Learned estimates of DFT results (not first-principles results):

ML-r2SCAN+rVV10 run on cubic CdF2(111) grown on cubic GaAs(111)B finished: potential step due to the interface dipole = -0.24 eV
ML-r²SCAN run on Ca3MnO4 (I-43m) finished: energetic preference for ferromagnetism over the lowest-lying alternative ordering = -5 meV per magnetic atom
ML-r2SCAN+rVV10 run on Sr11Ca2Co3Sn7N8 (C2/m) finished: volume = 23.2 Å^3/atom
ML-r2SCAN+U+rVV10 run on Li3CrCl6 (F222), temp. 300 K finished: κ-weighted median phonon speed = 2.32 km/s
ML-r²SCAN run on Sc3V6C8 (P-31m) finished: largest local spin moment inside an integration sphere = 0.27 Bohr magnetons
ML-r²SCAN run on Mn3Rh4Ge (P4/mmm) finished: ρ0λ product = 16.7 ×10⁻¹⁶ Ω m²
ML-r2SCAN+U run on orthorhombic praseodymium orthochromite finished: effective hole mass along the crystallographic c axis = 5.2 m0
ML-r2SCAN+rVV10 and r2SCAN run on Na3TaSe2S2 (P1) finished: highest transverse thin-film piezoelectric coefficient e31,f = 0.218 C/m²